Estimates, from a fitted model

# ML-estimated band gap [eV]; ML-estimated atomic volume Ω [Å³]
K3NaZr3Se8: 1.7 27.8
Ca2YTaO6: 4.7 13.06
Cs1.4Rb0.6HgSe2: 2.7 38.5
HgK2SSnTe3: 1.3 32.2
rhombohedral Sb2Te2.82S0.18 (No. 166): 0.33 31.5
MgCuO2: 1.7 9.64
K3WO4F: 5.1 18.15
hexagonal GaN0.97As0.03 (No. 186): 3.0 11.69
As0.45InP0.55: 0.9 26.4
Hg4CdGaAlTe8: 0.9 31.8
Yb1.4Bi0.6TeSe2: 0.55 28.0
Fe2O5SnTe: 1.8 12.91
Y2K2Sb2S9: 2.1 25.9
ferric iodide (FeI3): 2.6 35.6
SrZnSi3SeO7: 4.7 15.30
LiMgH3: 4.9 9.34